Surrogate-model predictions

{"formula": "baddeleyite-type HfO₂", "case": "C_Hf–Ta_Hf pair", "xc": "estimated hybrid DFT (HSE06)", "pairing energy for C_Hf[+2] + Ta_Hf[+1] ⇌ (C_Hf-Ta_Hf)[+3] (positive = bound) [eV]": 0.11}
{"formula": "SiC", "sg": "P6₃mc, #186", "case": "diffusion of the In_Si-v_Si complex, 4H, 1+ charge state", "xc": "ML-predicted DFT (r2SCAN)", "migration barrier [eV]": 6.48}
{"formula": "HfZrO₄", "sg": "Pc, #7", "case": "Ga_Hf–Zn_Hf pair, an ordered alloy", "xc": "ML-hybrid DFT (HSE06)", "pairing energy for Fermi level at the conduction band minimum (positive = bound) [eV]": -0.63}
{"formula": "theta-Al₂O₃", "case": "Se_O–Alᵢ pair", "xc": "ML-predicted hybrid DFT (HSE06)", "pairing energy for Se_O[0] + Alᵢ[-1] ⇌ (Se_O-Alᵢ)[-1] (positive = bound) [eV]": 0.78}
{"formula": "diamond cubic Si", "sg": "Fd3̄m, #227", "case": "Sb_Si–Coᵢ pair", "xc": "ML-predicted hybrid DFT (HSE06)", "pairing energy for Sb_Si[+1] + Coᵢ[0] ⇌ (Sb_Si-Coᵢ)[+1] (positive = bound) [eV]": -0.11}
{"formula": "α-quartz SiO2", "sg": "P3221", "case": "Ga on Si's site next to K on Si's site", "xc": "ML-estimated hybrid DFT (HSE06)", "pairing energy for Ga_Si[-1] + K_Si[-3] ⇌ (Ga_Si-K_Si)[-4] (positive = bound) [eV]": -2}
{"formula": "anatase TiO₂", "case": "Sr on the Ti site next to the vanadium interstitial", "xc": "surrogate hybrid DFT (HSE06)", "remark": "shallow levels aren't counted", "(-1/-2) thermodynamic transition level above the valence band edge [eV]": 3.58}
{"formula": "rhombohedral LaAlO3", "sg": "R-3c", "case": "interstitial Cu next to interstitial Na", "xc": "ML-predicted hybrid DFT (HSE06)", "pairing energy for Cuᵢ[+3] + Naᵢ[+1] ⇌ (Cuᵢ-Naᵢ)[+4] (positive = bound) [eV]": -0.23}